Formula  Symmetry  Method  Predicted bandgap energy [eV]
barium zinc gallium nitride (Ba$_8$ZnGa$_6$N$_{12}$)  Fd-3m  ML-HSE06  2.11
CaCl$_2$F$_{12}$  P-3  ML-DD-r2SCANH with spin-orbit coupling  8.46
yttrium molybdenum oxide (Y$_2$MoO$_5$)  Pnma  ML-DD-RSH-CAM with spin-orbit coupling  2.57
Al2TeS2  Cc  ML-DD-r2SCANH with spin-orbit coupling  3.65
NaZnTiSe3  P21/m  ML-HSE06  1.55
potassium strontium silicide (K$_6$SrSi$_8$)  Pa-3  ML-HSE06  2.22
K$_2$Na$_3$HgOsF$_{13}$  P4  ML-HSE06  2.20
CH3KN2O  Pbca  ML-HSE06  6.04